Estimates, from a fitted model

For each compound: ML-estimated C11 [gigapascals]; ML-estimated formation enthalpy [eV/atom]; ML-estimated thermal conductivity [W/mK]; ML-estimated average atomic volume [Å³/atom]; ML-estimated bulk modulus B [GPa]
CuCoCr = 239 0.09 26.7 11.72 160
K18Mg4Zn3S16 = 48.6 -1.45 1.27 27.2 29
Al4C0.75Si2.25 = 180 -0.10 6.8 16.53 100
Rh0.05Pd0.95 = 242 0.01 57 14.83 190
RuBi4 = 97 0.04 3.48 28.1 52
W0.8Si0.2S2 = 189 -0.80 17.1 18.54 64
Ni54Rh23Y23 = 213 -0.46 18.5 15.07 140
Ca0.9B0.1O = 208 -3.27 6.0 13.43 110
S5Cl6 = 10.7 -0.24 1.49 28.2 7.1
SiMo5C2 = 450 -0.23 17.8 12.48 280
MgBrF = 99 -2.82 3.77 18.67 40
CrCoSe (Fm-3m) = 158 -0.36 2.79 14.16 100
KSrF3 = 89 -3.69 3.16 18.83 44
Ti0.8Co0.2 = 182 -0.18 13.9 15.67 120
Nd0.23Ho0.77 = 69 -0.07 8.9 31.4 39
Bi2V2HoO2 = 146 -1.65 5.1 18.05 80